* Ge17TeS in R-3m: ML-r²SCAN+rVV10 effective mass of a hole (m*h) 0.258 m_0
* Tl3UO4Cl4 in P21, #4: ML-r²SCAN+rVV10 effective mass of a hole (m*h) 2.00 m_0
* Ba6Zn3Si7Sn6 in I-42d, #122: ML-r2SCAN effective mass of a hole (m*h) 0.67 m_0
* LaGdSi4Ag2O12 in C2/c: ML-r2SCAN effective mass of a hole (m*h) 10.9 m_0
* Bi2GeSe4 in P21/c, #14: ML-r²SCAN+rVV10 effective mass of a hole (m*h) 0.75 m_0
* Hf3Mg10Ti2Sn5N20 in Pm, #6: ML-r²SCAN+rVV10 effective mass of a hole (m*h) 1.43 m_0
* Bi5Nb3O16 (bismuth niobium oxide) in P2, #3: ML-r2SCAN effective mass of a hole (m*h) 5.9 m_0
* CaAuBr4 (calcium gold bromide) in P21/c, #14: ML-r²SCAN+rVV10 effective mass of a hole (m*h) 5.5 m_0
* NaB5O7(OH)2 in Pnma, #62: ML-r2SCAN effective mass of a hole (m*h) 12.2 m_0
* BaCaBeP2 (barium calcium beryllium phosphide) in Cm, #8: ML-r2SCAN effective mass of a hole (m*h) 0.49 m_0
* Tl3IF2 in P21/m, #11: ML-r²SCAN+rVV10 effective mass of a hole (m*h) 0.94 m_0
* Rb2Li2GeO4 in P-1, #2: ML-r2SCAN effective mass of a hole (m*h) 7.3 m_0